Machine-learning estimates, not calculations

We ran ML-estimated r2SCAN+rVV10 on Fm-3m Pt(100) on Pm-3n W(100) and found that its work of separation is 6.08 J/m².